Values estimated by a neural network for known or invented materials (not simulated directly)

ML-r2SCAN+rVV10 run on amorphous Ti66Si19Ga15 oxide (remark: a learned potential made the glass) finished: mass density (ρ) = 3.67 g/cm^3
ML-r2SCAN+rVV10 run on a-Sn-Zn-W-O (cation ratio Sn:Zn:W = 73:15:12) (remark: a learned potential made the glass) finished: mass density (ρ) = 6.53 g/cm^3
ML-r2SCAN+rVV10 run on amorphous germanium-silicon-arsenic (37 at.% Ge, 38 at.% Si and 25 at.% As) (remark: a learned potential made the glass) finished: mass density (ρ) = 4.41 g/cm^3
ML-r2SCAN+rVV10 run on amorphous Ti/B-doped ZrO2 (5 cation % Ti and 4 cation % B) (remark: a learned potential made the glass) finished: mass density (ρ) = 5.36 g/cm^3